Rough figures, taken from calculations and perturbed at random

When migration of the indium interstitial in bixbyite scandium oxide (charge state +3) is calculated with approximate r2SCAN meta-GGA, the three-dimensional migration energy is 1.29 eV.
When migration of the silicon interstitial in ordered ferroelectric HZO (charge state +4) is calculated with approximate r2SCAN meta-GGA, the migration barrier along [1 0 0] is 1.45 eV.
We ran approximate r2SCAN meta-GGA on Mn migration by the interstitial mechanism in ZnS in F-43m (zinc-blende, charge +2, unpaired electrons: 5) and found that its three-dimensional migration energy is 0.97 eV.
We ran approximate r2SCAN meta-GGA on migration of the magnesium interstitial in zinc selenide (ZnSe) (charge state +2) and found that its three-dimensional migration energy is 0.77 eV.